Machine-learning estimates, not calculations

| Formula | Method | Remark | Ideal work of separation [J/m2] |
|---|---|---|---|
| titanium hydride (101) [I4/mmm]/vanadium(110) [Im-3m] junction | ML-r2SCAN+rVV10 | - | 3.76 |
| Fm-3m PrH2(111) on I4/m Ti5Se4(100) | ML-r2SCAN+rVV10 | - | 0.86 |
| scandium fluoride (110) [Pm-3m]/sodium chloride (100) [Fm-3m] junction | ML-r2SCAN+rVV10 | - | 0.26 |
| tantalum(111) [Im-3m]/YCuS2(001) [Pnma] junction | ML-r2SCAN+rVV10 | this method failed a lab check: work of separation | 1.91 |
| Pm-3m MgAu(110) on P63/mmc Mg(0001) | ML-r2SCAN+rVV10 | - | 1.63 |
| Pm-3m TiRe(100) on P-43m Cu3NbSe4(100) | ML-r2SCAN+rVV10 | this method failed a lab check: work of separation | 1.97 |
| titanium aluminide (101) [P4/mmm]/BaMg2P2(10-11) [P-3m1] junction | ML-r2SCAN+rVV10 | this method failed a lab check: work of separation | 1.05 |
| copper(111)/Al2SiO5(001) interface | ML-r2SCAN+rVV10 | this method failed a lab check: a work of adhesion's change between two substrates | 0.79 |
| zirconium monosilicide (010) [Cmcm]/Ga2AsP(100) [P-4m2] [zincblende (110)] junction | ML-r2SCAN+rVV10 | this method failed a lab check: work of separation | 1.34 |
| rhodium silicide (111) [P2_13]/chromium aluminum carbide (0001) [P6_3/mmc] junction | ML-r2SCAN+rVV10 | - | 4.49 |
| iron(110)/calcium zirconate (001) interface | ML-r2SCAN+rVV10 | this method failed a lab check: a work of adhesion's change between two substrates | 1.66 |
| praseodymium oxytelluride (101) [I4/mmm]/KErS2(0001) [R-3m] junction | ML-r2SCAN+rVV10 | - | 1.08 |
| Gd2BiO2(103) [I4/mmm]/V2B3(010) [Cmcm] junction | ML-r2SCAN+rVV10 | - | 2.4 |
| thorium(111) [Fm-3m]/molybdenum disilicide (001) [I4/mmm] junction | ML-r2SCAN+rVV10 | - | 3.44 |
| IrGe4(10-10) [P3_121]/dimolybdenum nitride (100) [I4_1/amd] junction | ML-r2SCAN+rVV10 | - | 2.63 |
| YPt3(111) [Pm-3m]/ceria(111) [Fm-3m] junction | ML-r2SCAN+rVV10 | this method failed a lab check: work of separation | 1.56 |
| barium telluride (100) [Fm-3m]/bismuth oxychloride (001) [P4/nmm] junction | ML-r2SCAN+rVV10 | - | 0.26 |
| vanadium(100) [Im-3m]/barium zinc oxysulfide (110) [Cmcm] junction | ML-r2SCAN+rVV10 | this method failed a lab check: work of separation | 2.87 |
| lithium antimonide (111) [Fm-3m]/lithium telluride (111) [Fm-3m] junction | ML-r2SCAN+rVV10 | - | 0.82 |
| nickel(111)/niobium nitride (110) interface | ML-r2SCAN+rVV10 | this method has passed no lab check, and failed one on pairs that react | 3.62 |
| ditungsten boride (101) [I4/mcm]/tantalum carbide (100) [Fm-3m] junction | ML-r2SCAN+rVV10 | - | 3.68 |
| cadmium oxide (100) [Fm-3m]/neodymium phosphate (001) [P2_1/c] junction | ML-r2SCAN+rVV10 | - | 0.77 |
| molybdenum(100) [Im-3m]/bismuth ruthenate (100) [Fd-3m] junction | ML-r2SCAN+rVV10 | - | 3.91 |
| Ca(111) on ZrSi2(001) (C49 structure) | ML-r2SCAN+rVV10 | this method has passed no lab check, and failed one on pairs that react | 1.9 |